Surrogate-model predictions for materials that may not exist.

[ML-r2SCAN meta-GGA] rhombohedral Ni3B12Ir5O3 (R-3m, rhombohedral): atomization energy per atom = 6.34 eV per atom
[ML-r2SCAN meta-GGA] rhombohedral GaNi4C2 (R-3m, rhombohedral): atomization energy per atom = 5.15 eV per atom
[ML-r2SCAN meta-GGA] tetragonal Cu3Ni12Fe (P4/mmm, tetragonal): atomization energy per atom = 4.50 eV per atom
[ML-r2SCAN meta-GGA] trigonal Bi6Dy20Sb4O45 (P-3m1, trigonal): atomization energy per atom = 6.19 eV per atom
[ML-r2SCAN meta-GGA] cubic Zn3Al3N (Fd-3m, cubic): atomization energy per atom = 3.14 eV per atom
[ML-r2SCAN meta-GGA] tetragonal FeCuPO (P4/nmm, tetragonal): atomization energy per atom = 4.33 eV per atom
[ML-r2SCAN meta-GGA] orthorhombic GaIn3Pt4 (Pmm2, orthorhombic): atomization energy per atom = 4.70 eV per atom
[ML-r2SCAN+rVV10] monoclinic Fe3P2Pd3S9 (C2/c, monoclinic): atomization energy per atom = 4.16 eV per atom
[ML-r2SCAN+rVV10] monoclinic Y4Ge2TeSe (P2/m, monoclinic): atomization energy per atom = 5.38 eV per atom
[ML-r2SCAN meta-GGA] monoclinic TiGeF6 (Cc, monoclinic): atomization energy per atom = 4.81 eV per atom
[ML-r2SCAN+rVV10] Ca2InBi4 (I4/mmm): atomization energy per atom = 2.95 eV per atom
[ML-r2SCAN meta-GGA] Ti2Al2Sb2TePd6 (P-6m2): atomization energy per atom = 4.37 eV per atom
[ML-r2SCAN meta-GGA] ScPdSn (Pmm2): atomization energy per atom = 4.69 eV per atom
[ML-r2SCAN meta-GGA] rhombohedral PtGaAg6 (R-3, rhombohedral): atomization energy per atom = 3.21 eV per atom
[ML-r2SCAN meta-GGA] Ba14Sr7Co4Ni8 (Cm): atomization energy per atom = 2.89 eV per atom
[ML-r2SCAN+rVV10] AuAs6 (P6/mmm): atomization energy per atom = 3.02 eV per atom